Predictions of a model fitted to DFT for known or invented materials:

When Th3Fe9Sb5AsC6 (Pm-3m) is calculated with ML-r²SCAN, the G-modulus is 64 GPa.

When the (001) surface of Zn$_{7}$La$_{8}$GeC$_{8}$ (Cm, #8) is calculated with ML-r²SCAN, the surface energy is 0.77 J/m^2.

When Cu$_{2}$P$_{2}$O$_{7}$ (C2/c, #15) is calculated with ML-r2SCAN and HSE06, the low-frequency dielectric constant is 6.9.

When Ca$_{3}$AsI$_{3}$ (Pm$\bar{3}$m, #221) is calculated with ML-HSE06, the high-frequency dielectric constant is 4.77.

We ran ML-r²SCAN on Ac2Ge2O7 (P21/c) and found that its compression modulus is 83 GPa.

When KNiO2 (C2/m) is calculated with ML-r2SCAN+U, the heat of formation is -1.26 eV atom⁻¹.

We ran ML-r2SCAN+rVV10 on Cu$_{2}$InCl$_{3}$ (Cmcm, #63) and found that its CBM effective mass is 0.59 m_0.

We ran ML-HSE06 with spin–orbit coupling on the In$_{0.25}$Ga$_{0.75}$As/In$_{0.375}$Ga$_{0.625}$P heterojunction (substrate: AlAs$_{0.8125}$P$_{0.1875}$(001)) (remark: this method failed a lab check) and found that its valence-band offset (In$_{0.25}$Ga$_{0.75}$As minus In$_{0.375}$Ga$_{0.625}$P) is 0.58 eV.